ML estimates for materials that may not exist.

1. LaAg2 (I4/mmm): ML-r2SCAN+rVV10 shear modulus 21.3 GPa
2. Ba0.5Sr0.5Hf0.25Sn0.75O3–LaScO3 heterointerface, (001) orientation, at the in-plane lattice constant of PrScO3: an ML model of a dielectric-dependent hybrid + spin-orbit coupling (remark: this method failed a lab check) electron barrier from the first layer into the second 1.75 eV
3. Cd2GeSiP4 (I-4), Si-site Al: ML-r2SCAN with HSE06 band edges (remark: further charges may be stable) transition level above valence band (0/-1) 0.04 eV
4. amorphous Si37C49N14 at 2.359 g/cm³: ML-r2SCAN+rVV10 (remark: a learned potential made the glass) Young's modulus 188 GPa
5. GaSb(110) (F-43m) with a CdSe(110) (F-43m) overlayer: ML-r2SCAN+rVV10 with HSE06 band edges valence offset (film less substrate) -1.43 eV
6. YGe(001) (Cmcm) on top of TaN(100) (Fm-3m): ML-r2SCAN+rVV10 (remark: this method failed a lab check) work of separation 1.73 J/m²
7. Pt3Ag–SiO2 interface: ML-DFT-r2SCAN (remark: a learned potential made the glass; this method failed a lab check) effective work function 4.41 eV
8. Er2Si4CN6 (P21/c): ML-DFT-HSE06 electronic permittivity 4.98
9. Zr (P63/mmc), dilute Te dopant: ML-DFT-r2SCAN heat of solution from its element -1.09 eV
10. amorphous Se77Ge15S8: ML-r2SCAN+rVV10 (remark: a learned potential made the glass) formation energy -0.04 eV/atom
11. NiGaAlO4 (Imma): ML-r2SCAN+U+rVV10 (remark: without LO-TO splitting) highest zone-center phonon frequency 757 cm⁻¹
12. NaGaWO5 (C2/c): ML-DFT-r2SCAN hole mass 3.3 m_e
13. In0.1875Al0.25Ga0.5625As–GaAs heterointerface, (001) orientation, at the in-plane lattice constant of AlAs0.9375Sb0.0625: ML-HSE06 + spin-orbit coupling (remark: this method failed a lab check) electron barrier from the first layer into the second -0.08 eV
14. NiAl(110) on RhSi(110) (FeSi structure): ML-r2SCAN+rVV10 (remark: this method failed a lab check) work of separation 2.85 J/m²
15. CuInSb2Se5 (Cmc21): ML-DFT-r2SCAN hole mass 0.82 m_e
16. K0.5Na0.5NbO3/Ba0.5Ca0.5SnO3 on KNbO3(001): an ML model of a dielectric-dependent hybrid + spin-orbit coupling (remark: this method failed a lab check) electron barrier from the first layer into the second 0.58 eV
17. ScCu2P2 (P-3m1), (0001) surface: ML-DFT-r2SCAN work function 5.25 eV
18. In0.75Ga0.25As0.5625P0.4375–InAs heterointerface, (001) orientation, at the in-plane lattice constant of GaAs: ML-HSE06 + spin-orbit coupling (remark: this method failed a lab check) hole barrier from the first layer into the second -0.32 eV
19. bcc W, dilute Sc dopant: ML-DFT-r2SCAN heat of solution from its element 0.17 eV
20. F-43m LiZnN(100) on P-1 Ca2V2O7(100), fit 2: ML-r2SCAN+rVV10 with HSE06 band edges valence offset (film less substrate) 3.47 eV
21. Bi2Sn2O7(110) (Fd-3m) contacted by Ta4N5(100) (I4/m): ML-r2SCAN+rVV10 with HSE06 band edges (remark: this method failed a lab check) electron barrier 0.59 eV
22. Mn8Cu7AgPt16 (P4/nmm): ML-DFT-r2SCAN bulk modulus 194 GPa
23. Mn2AlPd14Pt3 (P4/mmm): ML-DFT-r2SCAN plasma frequency 4.55 eV
24. wurtzite-kesterite Cu2ZnSiS4, Cu-site Mg, growth conditions giving the lowest defect formation energy: ML-r2SCAN with HSE06 band edges (remark: further charges may be stable) formation energy with Fermi level in mid gap 1.07 eV